| Compound | Method | Remark | Estimated E_Tauc [eV] |
|---|---|---|---|
| ZrO2-La2O3-Y2O3 glass (18.1 mol% La2O3 and 6.9 mol% Y2O3, balance ZrO2) | ML-r²SCAN with HSE06's shift | a learned potential made the glass; this method failed a lab check | 5.22 |
| Ga41Se16Te43 glass | ML-r²SCAN with HSE06's shift | a learned potential made the glass; this method failed a lab check | 1.14 |
| ZrO2-BaO-Al2O3 glass (22.6 mol% BaO and 7.5 mol% Al2O3, balance ZrO2) | ML-r²SCAN with HSE06's shift | a learned potential made the glass; this method failed a lab check | 5.29 |
| SnO2-In2O3-SiO2-Ga2O3 glass (21.1 mol% SiO2, 20.5 mol% In2O3 and 3.7 mol% Ga2O3, balance SnO2) | ML-r²SCAN with HSE06's shift | a learned potential made the glass; this method failed a lab check | 2.64 |
| amorphous Si76Ga14Al10 oxynitride with 18% N | ML-r²SCAN with HSE06's shift | a learned potential made the glass; this method failed a lab check | 5.24 |
| amorphous Se26Ge7Sr52S15 | ML-r²SCAN with HSE06's shift | a learned potential made the glass; this method failed a lab check | 2.06 |
| amorphous Sb28Se41S18Te13 | ML-r²SCAN with HSE06's shift | a learned potential made the glass; this method failed a lab check | 1.08 |
| As14Ge60Si26 glass | ML-r²SCAN with HSE06's shift | a learned potential made the glass; this method failed a lab check | 0.77 |
| As30Ge14Te56 glass | ML-r²SCAN with HSE06's shift | a learned potential made the glass; this method failed a lab check | 0.69 |
| MgO-B2O3 glass (30.7 mol% B2O3, balance MgO) | ML-r²SCAN with HSE06's shift | a learned potential made the glass; this method failed a lab check | 6.13 |
| P2O5-SiO2-BaO glass (32.5 mol% P2O5 and 27.8 mol% BaO, balance SiO2) | ML-r²SCAN with HSE06's shift | a learned potential made the glass; this method failed a lab check | 7.11 |
| amorphous Ta56W34Ge10 oxide | ML-r²SCAN with HSE06's shift | a learned potential made the glass; this method failed a lab check | 4.21 |